Machine-learning estimates, not calculations

TaN(10-11) [P-62m]/L12 ScRh3(110) by ML-r2SCAN+rVV10 -> ideal work of separation 3.68 J/m²
rhombohedral Sb(0001)/tetragonal Dy2O2Te(101) by ML-r2SCAN+rVV10 (remark: this method failed a lab check: work of separation) -> ideal work of separation 0.26 J/m²
P63/mmc Os(10-10) on Pnma SrZnO2(001) by ML-r2SCAN+rVV10 (remark: this method failed a lab check: work of separation) -> ideal work of separation 1.99 J/m²
P63/mmc Hf3Al3C5(0001) on F-43m InAs(110) by ML-r2SCAN+rVV10 (remark: this method failed a lab check: work of separation) -> ideal work of separation 1.79 J/m²
Ru(0001) on B-ended W2B(001) (CuAl2 structure) by ML-r2SCAN+rVV10 (remark: this method has passed no lab check, and failed one on pairs that react) -> ideal work of separation 4.98 J/m²
Y(0001)/Si-terminated RuSi(111) (caesium chloride type) interface by ML-r2SCAN+rVV10 (remark: this method has passed no lab check, and failed one on pairs that react) -> ideal work of separation 3.55 J/m²
fcc Cu(100)/rhombohedral Ba2PCl(10-14) by ML-r2SCAN+rVV10 (remark: this method failed a lab check: work of separation) -> ideal work of separation 1.3 J/m²
rhombohedral CaCN2(01-12)/zircon-type HfSiO4(101) by ML-r2SCAN+rVV10 -> ideal work of separation 1.56 J/m²
tetragonal TaP(001)/anti-K2NiF4-type Ca4P2O(001) by ML-r2SCAN+rVV10 (remark: this method failed a lab check: work of separation) -> ideal work of separation 1.8 J/m²
trigonal Co2AlSi2(01-11)/cubic ZrRh3(100) by ML-r2SCAN+rVV10 -> ideal work of separation 4.93 J/m²
rhombohedral BaTiF6(10-10)/orthorhombic inverse perovskite Sr3SiO(010) by ML-r2SCAN+rVV10 -> ideal work of separation 1.42 J/m²
hexagonal Hf(10-10)/tetragonal WB(001) by ML-r2SCAN+rVV10 -> ideal work of separation 4.93 J/m²
face-centered cubic Pb(111)/chalcopyrite CuAlTe2(103) by ML-r2SCAN+rVV10 (remark: this method failed a lab check: work of separation) -> ideal work of separation 0.71 J/m²
P4/nmm LaOF(101) on Cmc21 Cs2Se3(110) by ML-r2SCAN+rVV10 -> ideal work of separation 0.39 J/m²
Im-3m Li(111) on Fd-3m LiZn(110) by ML-r2SCAN+rVV10 -> ideal work of separation 1.31 J/m²
P63/mmc Nb4AlC3(0001) on P42/mnm RuO2(110) by ML-r2SCAN+rVV10 -> ideal work of separation 4.48 J/m²
orthorhombic Y4C5(010)/hexagonal Li3P(10-10) by ML-r2SCAN+rVV10 (remark: this method failed a lab check: work of separation) -> ideal work of separation 1.29 J/m²
AlB2-type ThNi2(0001)/ζ-Fe2N-type W2C(101) by ML-r2SCAN+rVV10 -> ideal work of separation 4.75 J/m²
cubic CsPbCl3(110)/α-SrTa2O6(001) by ML-r2SCAN+rVV10 -> ideal work of separation 0.58 J/m²
cubic NbC(100)/tetragonal CaO2(001) by ML-r2SCAN+rVV10 (remark: this method failed a lab check: work of separation) -> ideal work of separation 1.55 J/m²
monoclinic LuTaO4(010)/orthorhombic CsO(010) by ML-r2SCAN+rVV10 -> ideal work of separation 0.54 J/m²
I4/mmm NbPd3(001) on P42/mnm CrO2(100) by ML-r2SCAN+rVV10 -> ideal work of separation 3.15 J/m²
Fd-3m C(110) on R-3m BaTiF6(10-10) by ML-r2SCAN+rVV10 -> ideal work of separation 0.29 J/m²
P4/mmm BaNb7O9(001) on Pm-3m LaPb3(110) by ML-r2SCAN+rVV10 -> ideal work of separation 1.3 J/m²